Machine-learning estimates, not calculations

Fm-3m Ag(111) on P42/mnm CrO2(110) by ML-predicted r2SCAN+rVV10 -> work of separation 1.4 J/m²
Pt(001) on SnO(001) (litharge structure) by ML-predicted r2SCAN+rVV10 (remark: this method failed a lab check: a work of adhesion's change between two substrates) -> work of separation 2.6 J/m²
C2/m TaTe2(20-1) on P63/mmc CaIn2P2(0001) by ML-predicted r2SCAN+rVV10 (remark: this method failed a lab check: work of separation) -> work of separation 1 J/m²
HfO2(10-1) [P21/c]/HfSe2(0001) [P-3m1] stack by ML-predicted r2SCAN+rVV10 -> work of separation 0.4 J/m²
SiC(10−10) (4H type)/K(110) interface by ML-predicted r2SCAN+rVV10 (remark: this method failed its lab check) -> work of separation 1.2 J/m²
Ba2NF(01-12) [R-3m]/InVO4(010) [Cmcm] stack by ML-predicted r2SCAN+rVV10 -> work of separation 1 J/m²
InGaZnO4(11-20) [R3m]/Sr3BiN(110) [Pm-3m] stack by ML-predicted r2SCAN+rVV10 -> work of separation 1.7 J/m²
ZrSi2(001) [Cmcm]/Ag(111) [Fm-3m] stack by ML-predicted r2SCAN+rVV10 -> work of separation 2 J/m²
TiAlN2(110) [P4/mmm] [rock salt (100)]/Rh(111) [Fm-3m] stack by ML-predicted r2SCAN+rVV10 -> work of separation 3.1 J/m²
zircon-type YVO4(110)/Re(0001) interface by ML-predicted r2SCAN+rVV10 (remark: this method failed a lab check: a work of adhesion's change between two substrates) -> work of separation 1.1 J/m²
orthorhombic perovskite-type LaInO3(100)/Au(001) interface by ML-predicted r2SCAN+rVV10 (remark: this method failed a lab check: a work of adhesion's change between two substrates) -> work of separation 1.1 J/m²
Pd4S(100) [P-421c]/Zr(10-11) [P63/mmc] stack by ML-predicted r2SCAN+rVV10 -> work of separation 4.8 J/m²